## tetragonal Y11Sc2Zn3Ni2 (No. 99)
ML-DFT-r2SCAN results
imaginary part of the dielectric constant at a wavelength of 633 nm: 15.4

## YRh2In (Fm-3m)
ML-DFT-r2SCAN results
imaginary part of the dielectric constant at a wavelength of 633 nm: 13.6

## CrAu4Ge (Amm2)
ML-DFT-r2SCAN results
imaginary part of the dielectric constant at a wavelength of 633 nm: 22.1

## monoclinic Nb4PNp5 (No. 12)
ML-DFT-r2SCAN results
imaginary part of the dielectric constant at a wavelength of 633 nm: 29.5

## monoclinic PtY6O3S2 (No. 12)
ML-DFT-r2SCAN results
imaginary part of the dielectric constant at a wavelength of 633 nm: 7.9

## tetragonal Cu2GaGe (No. 119)
ML-DFT-r2SCAN results
imaginary part of the dielectric constant at a wavelength of 633 nm: 26.2

## monoclinic Y6Si2SbRh3 (No. 12)
ML-r2SCAN+rVV10 results
imaginary part of the dielectric constant at a wavelength of 633 nm: 16.1

## tetragonal Sn8P (No. 139)
ML-DFT-r2SCAN results
imaginary part of the dielectric constant at a wavelength of 633 nm: 28.3

## rhombohedral Ir2CuSn4 (No. 166)
ML-DFT-r2SCAN results
imaginary part of the dielectric constant at a wavelength of 633 nm: 14.6

## NiN (P63/mmc)
ML-DFT-r2SCAN results
imaginary part of the dielectric constant at a wavelength of 633 nm: 14.2

## tetragonal VPd2Au2 (No. 139)
ML-DFT-r2SCAN results
imaginary part of the dielectric constant at a wavelength of 633 nm: 22.7

## orthorhombic WRhIr2 (No. 40)
ML-DFT-r2SCAN results
imaginary part of the dielectric constant at a wavelength of 633 nm: 36.4